Values estimated by a neural network for real and hypothetical materials (not calculations).

When Al vacancy in AlS (R-3m) is calculated with ML-HSE06 (remark: further charges may be stable), the transition level above valence band (0/-1) is 0.43 eV. We ran ML-r2SCAN+rVV10 on triniobium tin(111) (Pm$\bar{3}$n) and found that its work function is 4.00 eV. When Cr$_3$TeCl$_7$ (P3m1) is calculated with ML-r2SCAN+rVV10, the bulk modulus is 24.1 GPa. When Nb$_3$Ir/amorphous HfO$_2$ is calculated with ML-r2SCAN (remark: a learned potential made the glass), the unrelaxed work of separation is 3.10 J/m². When Te vacancy in BaZnPtTe3 (Pmn21) is calculated with ML-HSE06 (remark: further charges may be stable), the transition level above valence band (0/-1) is 1.00 eV. We ran ML-r2SCAN+rVV10 on Se-Sb-Si glass (32 at.% Sb and 16 at.% Si, balance Se) (remark: a learned potential made the glass) and found that its Young's modulus is 17.7 GPa. We ran ML-r2SCAN on crystalline NbTa/amorphous ZrO$_2$ (remark: a learned potential made the glass) and found that its unrelaxed work of separation is 3.52 J/m². We ran ML-HSE06 on Sn$_{12}$H$_{11}$FN$_2$O (P$\bar{1}$) and found that its predicted band gap is 0.91 eV.